Estimates, from a fitted model

# ML-estimated room-temperature resistivity [μΩ-cm]
CdBaSi | 150
CuZr0.782Ti0.138As | 150
Zr6Ru0.25N0.75Te2 | 150
RhOs | 9
hexagonal V6Al6Y (P6/mmm) | 67
Nb0.95Hf0.05C0.964 | 49
LaAl1.47Si0.53 | 61